Surrogate-model predictions

Q: What does surrogate r²SCAN+rVV10 give for the Al-terminated 211 MAX-structured Ta2AlC(0001)–Al(001) interface (remark: this method has passed no lab check, and failed one on pairs that react)?
A: The work of separation is 2.51 J/m2.

Q: What does surrogate r²SCAN+rVV10 give for tetragonal Pd4Se(001) grown on cubic ZrRu(100)?
A: The work of separation is 5.04 J/m2.

Task: estimate the surrogate r²SCAN+rVV10 result for C2/c BiO2(111) on P41212 TeO2(110).
Answer: work of separation 1.06 J/m2

Task: estimate the surrogate r²SCAN+rVV10 result for Pm-3m SrTl(110) on P6/mmm BaAg5(0001).
Answer: work of separation 1.55 J/m2

Q: What does surrogate r²SCAN+rVV10 give for P63/mmc Ti2AlC(0001) on Pm-3m VIr3(111)?
A: The work of separation is 5.73 J/m2.

Task: estimate the surrogate r²SCAN+rVV10 result for tetragonal AgInSe2(101) grown on tetragonal Ca2ZnN2(001).
Answer: work of separation 0.54 J/m2

Task: estimate the surrogate r²SCAN+rVV10 result for rhombohedral Ti8C5(0001) grown on cubic MgAu(111).
Answer: work of separation 3.19 J/m2

Q: What does surrogate r²SCAN+rVV10 give for rhombohedral Ni3Se2(10-11) grown on tetragonal AgAlSe2(101) (remark: this method failed a lab check: work of separation)?
A: The work of separation is 0.59 J/m2.